A fitted model's guesses for real and hypothetical materials.

[ML-r2SCAN+rVV10 with HSE06 band edges] double perovskite Cs2NaErCl6, Co on Er's site (remark: further charges may be stable; 4f levels left out): ε(-1/0) − E_v = 2.47 eV
[ML-HSE06 hybrid DFT] monoclinic CdPdH2F8 (#12): predicted energy band gap = 3.89 eV
[ML-HSE06 hybrid DFT] monoclinic C2H7N4O5PZn (#14): predicted energy band gap = 6.48 eV
[ML-HSE06 with spin–orbit coupling] junction between AlAs0.4375Sb0.5625 and Zn0.875Mg0.125Te on a (001) AlSb substrate (remark: this method failed a lab check): valence band step from the second layer to the first layer = 0.32 eV
[ML-r2SCAN meta-GGA] KMo2H3O8 (P21/m): low-frequency dielectric constant = 7.3
[ML-r2SCAN meta-GGA] Li2PtH2 (I4/mmm): bulk resistivity at room temperature = 11.8 μΩ cm
[ML-r2SCAN meta-GGA] Si-Ta-Sc-Ti-O glass (cation ratio Si:Ta:Sc:Ti = 60:27:7:6) (remark: a learned potential made the glass): predicted E_g including tail states = 3.67 eV
[ML-r2SCAN+rVV10] 1L ZrS3 supported on Co(0001): work of adhesion W_adh for rigid separation = 2.44 J m-2